Surrogate-model predictions

ML-predicted r2SCAN+rVV10 gives orthorhombic Cu2CdGeS4(010)/cubic ZnS(111)A a work of separation W_sep of 0.54 J/m2. ML-predicted r2SCAN+rVV10 predicts that hexagonal CoSn(0001)/hexagonal Pt2Si3(0001) has a work of separation W_sep of 3.32 J/m2. ML-predicted r2SCAN+rVV10 gives cubic HoRh(110)/orthorhombic SrH2(100) (remark: this method failed a lab check: work of separation) a work of separation W_sep of 1.49 J/m2. ML-predicted r2SCAN+rVV10 predicts that Pmmn Cu3Ge(001) on Pmc21 AlGaN2(010) [wurtzite (10-10)] (remark: this method failed a lab check: work of separation) has a work of separation W_sep of 1.71 J/m2. ML-predicted r2SCAN+rVV10 predicts that cubic Ni3Si(110)/hexagonal PdTe(0001) has a work of separation W_sep of 3.48 J/m2. ML-predicted r2SCAN+rVV10 predicts that rhombohedral B13C2(01-12)/cubic TlCl(100) (remark: this method failed a lab check: work of separation) has a work of separation W_sep of 0.75 J/m2. ML-predicted r2SCAN+rVV10 gives trigonal IrGe4(10-11)/orthorhombic BaPd(010) a work of separation W_sep of 1.77 J/m2. ML-predicted r2SCAN+rVV10 gives tetragonal Cu2ZnGeS4(110)/trigonal BaMg2P2(0001) a work of separation W_sep of 0.89 J/m2. ML-predicted r2SCAN+rVV10 predicts that hexagonal V2AlC(0001)/trigonal GeO2(10-11) (remark: this method failed a lab check: work of separation) has a work of separation W_sep of 3.04 J/m2. ML-predicted r2SCAN+rVV10 predicts that P-6m2 TaN(11-20) on I-42d AgInTe2(110) (remark: this method failed a lab check: work of separation) has a work of separation W_sep of 1.87 J/m2. ML-predicted r2SCAN+rVV10 predicts that cubic TaN(100)/hexagonal Mg(10-11) has a work of separation W_sep of 1.89 J/m2. ML-predicted r2SCAN+rVV10 gives Fm-3m Pb(100) on Pm-3m Cu3Au(100) a work of separation W_sep of 1.96 J/m2. ML-predicted r2SCAN+rVV10 gives cubic LuRh2(111)/cubic Si(100) (remark: this method failed a lab check: work of separation) a work of separation W_sep of 3.94 J/m2. ML-predicted r2SCAN+rVV10 gives monoclinic Cu6Sn5(100)/cubic YbHg(110) a work of separation W_sep of 2.03 J/m2. ML-predicted r2SCAN+rVV10 predicts that cubic PdAs2(100)/cubic Si(100) (remark: this method failed a lab check: work of separation) has a work of separation W_sep of 1.84 J/m2. ML-predicted r2SCAN+rVV10 gives Im-3m Nb(110) on Fm-3m ThSe(100) a work of separation W_sep of 2.24 J/m2.